ML-r²SCAN+rVV10 predicts that Mg₃Te₂I₂ [#164] has a hole mass of 0.98 m_e.
ML-r²SCAN+rVV10 predicts that Ag2SiSeS2 [Cmc21] has a hole mass of 1.39 m_e.
ML-r²SCAN+rVV10 predicts that Cs2Li2SiSe4 [P-1] has a hole mass of 2.04 m_e.
ML-r²SCAN+rVV10 predicts that KPbAcCl₆ [#163] has a hole mass of 9.4 m_e.
ML-r²SCAN+rVV10 predicts that Cs₂NaBr₃ [#164] has a hole mass of 4.0 m_e.
ML-r²SCAN+U predicts that SrCr(PO₄)₂ [#2] has a hole mass of 4.5 m_e.
ML-r²SCAN+rVV10 gives CuTiTeO₅ [#19] a hole mass of 8.1 m_e.
ML-r2SCAN meta-GGA gives Sn₂(PO₄)Br [#40] a hole mass of 0.74 m_e.
ML-r2SCAN meta-GGA gives MgSi₁₀B₂O₂₄ [#8] a hole mass of 11.7 m_e.
ML-r²SCAN+rVV10 gives C₄H₇N₇O₄ [#2] a hole mass of 8.7 m_e.
ML-r2SCAN meta-GGA predicts that BiHfCl₇ [#26] has a hole mass of 4.7 m_e.
ML-r²SCAN+rVV10 predicts that LaHICl [#160] has a hole mass of 2.02 m_e.